Properties predicted by machine learning (not simulated directly)

We ran ML-r2SCAN+rVV10 on Cmc21 Y3GaO6(110) on P63/mmc PdTe(0001), fit 4 (remark: this method failed a lab check) and found that its ideal work of separation (W_sep) is 0.82 J m⁻².

We ran ML-r2SCAN+rVV10 on a Nb6C5 (11-1)/MgB9N (0001) stack (remark: this method failed a lab check) and found that its ideal work of separation (W_sep) is 3.32 J m⁻².

We ran ML-r2SCAN+rVV10 on a Pt2Si (101)/GaP (110) stack (remark: this method failed a lab check) and found that its ideal work of separation (W_sep) is 1.62 J m⁻².

When an InN (11-20)/SiB3 (010) stack is calculated with ML-r2SCAN+rVV10 (remark: this method failed a lab check), the ideal work of separation (W_sep) is 2.96 J m⁻².